Q: What does ML-DFT-r2SCAN give for Al3Cr2Ge (C2/m)?
A: The Young's modulus is 163 GPa.

Task: estimate the ML-r²SCAN+rVV10 result for Ba2Pt2AsP (P-6m2).
Answer: Young's modulus 94 GPa

Task: estimate the ML-DFT-r2SCAN result for Cs8Li8Co7TiO16 (Cm).
Answer: Young's modulus 41.5 GPa

Task: estimate the ML-DFT-r2SCAN result for Ba2S3Zn4Sn (P-4m2).
Answer: Young's modulus 75 GPa

Q: What does ML-r²SCAN+rVV10 give for KSbSe2 (P-1)?
A: The Young's modulus is 27.9 GPa.

Q: What does ML-DFT-r2SCAN give for intermetallic Y2Pd2Pt (Immm)?
A: The Young's modulus is 80 GPa.

Task: estimate the ML-DFT-r2SCAN result for Mg6Ga3CoAg9Pt18 (I4/mmm).
Answer: Young's modulus 148 GPa

Q: What does ML-DFT-r2SCAN give for the manganese boride Mn5B3 (P2/m)?
A: The Young's modulus is 332 GPa.

Task: estimate the ML-DFT-r2SCAN result for CaFeAsF (P4/nmm).
Answer: Young's modulus 105 GPa

Q: What does ML-DFT-r2SCAN give for the europium gadolinium bismuth oxide Eu7GdBi8O24 (Amm2)?
A: The Young's modulus is 111 GPa.

Q: What does ML-DFT-r2SCAN give for the lanthanum cobalt oxide LaCo3O6 (C2/c)?
A: The Young's modulus is 191 GPa.

Q: What does ML-r²SCAN+rVV10 give for Cr4TeO2 (R-3m)?
A: The Young's modulus is 90 GPa.